# Values estimated by a neural network for real and hypothetical materials

LaPtSn2 (space group C2/c) / ML-r²SCAN / plasma frequency: 2.93 eV